| Crystal | Symmetry | Case | Method | Remark | Result |
|---|---|---|---|---|---|
| PrClF$_{2}$ | #166 | (10-11) slab | ML-r2SCAN+rVV10 | 4f levels left out | ionisation energy 8.23 eV |
| amorphous Ga$_{2}$O$_{3}$-SnO$_{2}$-Al$_{2}$O$_{3}$-SiO$_{2}$ (molar ratio 26.4:45.8:12.5:15.3) | - | - | ML-r2SCAN+rVV10 | a learned potential made the glass | Young's modulus 123 GPa |